Note: every value here is a machine-learned estimate of the named method's result; none was calculated or measured. Some random noise has been added.

For one H atom in an interstitial position sitting between the Rh film and the Si(001) surface (remark: an idealized interface), the segregation energy (dopant energy at the best interface site minus that inside the semiconductor) expected from ML-predicted r2SCAN is -1.06 eV.
According to ML-predicted r2SCAN, the interfacial segregation energy for a substitutional S atom at the junction of NiP3 (relaxed from COD 1526484) and Si(110) (remark: an idealized interface) equals -1.9 eV.
ML-predicted r2SCAN minimum segregation energy (interface minus semiconductor interior, at the most favourable site) for one O atom in an interstitial position located at the Si(001)/Ti2Cu3 boundary (remark: an idealized interface): -0.6 eV.
System: interstitial Hf in the interfacial region of YSb/Ge(001) (remark: an idealized interface); functional: ML-predicted r2SCAN; segregation energy (final minus initial energy as the dopant leaves the semiconductor interior for the best interface site): about -1.7 eV.
